Estimates from a network trained on simulations for materials that may not exist (not first-principles results)

Task: estimate the ML-r2SCAN+rVV10 result for LiZnIn8CuTe4 (space group R-3m).
Answer: estimated bandgap 0.00 eV

Q: What does ML-HSE06 give for interstitial H in RhSnS (space group P21/c) (remark: further charges may be stable)?
A: The (0/+) thermodynamic transition level above the valence band edge is 0.44 eV.

Task: estimate the ML-r2SCAN and r2SCAN+rVV10 result for BeZn4Te5 (space group P3m1).
Answer: total (electronic + ionic) dielectric constant 9.6

Task: estimate the ML-r2SCAN result for YScAl2C2O2 (space group R-3m, No. 166).
Answer: rigidity modulus 121 GPa

Q: What does ML-r2SCAN give for NaBiTeO5 (space group P-1, No. 2)?
A: The estimated bandgap is 2.87 eV.

Task: estimate the ML-r2SCAN with HSE06 band edges result for Ni vacancy in NiGa2O4 (space group P21/c) (in the growth that favours it most) (remark: further charges may be stable).
Answer: defect formation energy at mid-gap 2.33 eV

Task: estimate the ML-r2SCAN+rVV10 result for a-GeAsTeS (atomic ratio Ge:As:Te:S = 21:5:39:35) (remark: a learned potential made the glass).
Answer: ΔE_f -0.09 eV per atom

Task: estimate the ML-r2SCAN+rVV10 result for the (21-34) face of Gd3LaO6 (space group R-3, No. 148).
Answer: ionization energy 4.26 eV

Task: estimate the ML-r2SCAN+rVV10 with HSE06 band edges result for CoAl(110) in contact with MgF2(101) (rutile type).
Answer: Schottky barrier Φ_n 3.13 eV

Task: estimate the ML-r2SCAN+rVV10 result for Ir(001) in contact with TiSi-terminated Ti5Si3(10−11) (Mn5Si3 type) (remark: this method failed a lab check).
Answer: ideal work of separation 5.51 J m-2

Task: estimate the ML-r2SCAN+U and HSE06 result for InCrSnF6 (space group P3m1, No. 156).
Answer: ε_∞ 3.22

Q: What does ML-r2SCAN+rVV10 with HSE06 band edges give for Ru(0001) on CaF2(110) (fluorite structure)?
A: The Schottky barrier Φ_n is 4.32 eV.

Q: What does ML-r2SCAN+rVV10 give for a-InTeSe (atomic ratio In:Te:Se = 21:65:14) (remark: a learned potential made the glass)?
A: The mass density (ρ) is 5.69 g cm⁻³.

Task: estimate the ML model of the study of a defect (r2SCAN+rVV10, against HSE06's band edges) result for H replacing Se (H_Se) in KLiSe (space group P4/nmm, No. 129) (remark: further charges may be stable).
Answer: E_form (mid-gap Fermi level, growth conditions favoring the defect) 1.57 eV

Q: What does ML-r2SCAN+rVV10 give for the cubic AlAs(110)/double perovskite Ca3WO6(001) interface (remark: this method failed a lab check)?
A: The ideal work of separation is 1.43 J m-2.

Task: estimate the ML-GW (G0W0@r2SCAN) result for Mg5Cd3InS9 (space group P1, No. 1).
Answer: estimated bandgap 1.67 eV